Approximate values: calculated results with some random noise added.

Within approximate HSE06, the E_bind (neutral defects, positive if bound) for substitutional carbon on the oxygen site adjacent to substitutional tantalum on the hafnium site in o-HfO₂ (Pca2₁) comes to 2.62 eV.
The unrelaxed work of adhesion for arsenene monolayer contacted by TiN (110) (remark: the sheet didn't stay whole), according to approximate r2SCAN+rVV10, is 2.2 J m-2.
For the grain boundary segregation energy for the lowest-energy site of Ir in Ru at 900 K, approximate r2SCAN yields about -0.08 eV.
Approximate HSE06 transition level ε(-2/0) measured down from the CBM for a hydrogen interstitial defect adjacent to a hydrogen interstitial defect in hexagonal La₂O₃ (P-3m1): about 1.32 eV.
Using approximate r2SCAN, we find that the 3D migration energy barrier Em for interstitial nitrogen (Nᵢ) diffusion in zincblende InP (F-43m, neutral, unpaired electrons: 1) (remark: In r2SCAN, at the highest saddle, a mostly filled level lies 0.20 eV above the host's conduction edge, so with that method's gap the defect may not hold this charge there) is about 1.45 eV.
In the case of an aluminum substitutional adjacent to a monovacancy in Ge-I (remark: Al_Ge–v_Ge(-2) may not be converged), the E_bind (neutral defects, positive if bound) from approximate HSE06 is 0.37 eV.
At the approximate r2SCAN level, the interface segregation energy with respect to a bulk-like site in GaN for interfacial N-site O in the AlN/GaN(0001) heterostructure (sheet concentration of 2.85×10¹⁴ atoms/cm²) is about 0.10 eV.
